Output of a DFT surrogate (not first-principles results):

compound  space group  system  functional  remark  result
P2Te2O9  Cc  Se on O's site  ML-r2SCAN with HSE06 band edges  further charges may be stable  E(0/-1) - E_VBM 3.92 eV
AlAs(001) with a Ga overlayer  -  -  ML-r2SCAN  -  interfacial energy 0.59 J m-2
Tl₃Bi₃YTe₈  R3̄m, no. 166  -  ML-HSE06  -  estimated E_gap 0.00 eV
LiZnNbO₄  P4₃22, no. 95  (001) facet, from the bulk band edges  ML-HSE06  -  IP 7.82 eV
C₁₅H₁₄O₄  P1̄, no. 2  O–C exchange defect, charge: 0  ML-r2SCAN  -  swap energy ΔE_swap for two nearby atoms 0.35 eV
amorphous Ta60Y23Bi17 oxide  -  -  ML-r2SCAN  a learned potential made the glass  zero-frequency dielectric constant 20.8
non-crystalline Si₀.₄₉La₀.₃₈Al₀.₁₃O₁.₄₀₃N₀.₂₂₈  -  -  ML-r2SCAN  a learned potential made the glass  zero-frequency dielectric constant 13.2
CaCoCuGe₂  I4̄m2, no. 119  -  ML-r2SCAN  -  bulk modulus K 86 GPa
non-crystalline Sb₃₈S₆₂  -  -  ML-r2SCAN with HSE06's shift  a learned potential made the glass; this method failed a lab check  estimated Tauc bandgap E_g 1.88 eV
AlN(0001̄) with a V₂Ga₅ overlayer  -  -  ML-r2SCAN  -  interfacial energy 1.98 J m-2
BiCuO₃  P2₁/c, no. 14  -  ML-r2SCAN  -  electron effective mass 1.93 mₑ
cubic ZrRu(110)/hexagonal AlN(0001)A, lattice match 2  -  -  ML-r2SCAN+rVV10 with HSE06 band edges  this method failed a lab check  electron injection barrier 2.86 eV
ordered In₁.₇₅Ga₀.₂₅O₃  R3̄, no. 148  -  ML-HSE06  -  estimated E_gap 2.76 eV
non-crystalline 51.2GeO₂–32.6ZnO–9.9In₂O₃–6.4Al₂O₃ (mol%)  -  -  ML-r2SCAN+rVV10  a learned potential made the glass  per-atom formation energy -1.87 eV atom⁻¹
C₈H₁₂CuN₄O₆V₂  P2₁/c, no. 14  (011) facet  ML-r2SCAN  -  surface energy σ 0.23 J m-2
interface of β-In₀.₂₅Ga₁.₇₅O₃ with β-AlIn₀.₅Ga₀.₅O₃ on a (2̄01) β-AlGaO₃ substrate  -  -  an ML model of a dielectric-dependent hybrid with spin–orbit coupling  this method failed a lab check  band offset CBM(β-AlIn₀.₅Ga₀.₅O₃) − CBM(β-In₀.₂₅Ga₁.₇₅O₃) 0.29 eV
rhombohedral Bi(0001) on cubic SrTiO₃(100)  -  -  ML-r2SCAN+rVV10  this method failed a lab check  work of separation per unit area 0.40 J m-2
TlHfSbO₆  P3̄1c, no. 163  -  ML-r2SCAN  -  modulus of elasticity in shear 58 GPa
Hf₂Pt₂SnGe  Pm, no. 6  germanium vacancy (V(Ge))  ML-DD-RSH-CAM  further charges may be stable  E(0/-1) - E_VBM 0.64 eV
SrCaMn₂Ga₂Pd₂₄  Cmcm, no. 63  -  ML-r2SCAN  -  ΔH_f -0.37 eV atom⁻¹
interface of GaAs₀.₆₂₅P₀.₃₇₅ with In₀.₄₃₇₅Ga₀.₅₆₂₅P on a (001) AlAs substrate  -  -  ML-HSE06 with spin–orbit coupling  this method failed a lab check  band offset VBM(GaAs₀.₆₂₅P₀.₃₇₅) − VBM(In₀.₄₃₇₅Ga₀.₅₆₂₅P) 0.36 eV
CsZn₃I₇  P3m1, no. 156  -  ML-r2SCAN+rVV10  -  effective mass of holes 1.61 mₑ
cubic HfRu(110)/cubic CaO(100)  -  -  ML-r2SCAN+rVV10 with HSE06 band edges  this method failed a lab check  electron injection barrier 1.41 eV
LiAgTa₂Te₂S₁₂  C222₁, no. 20  (131) facet  ML-r2SCAN  -  IP 5.38 eV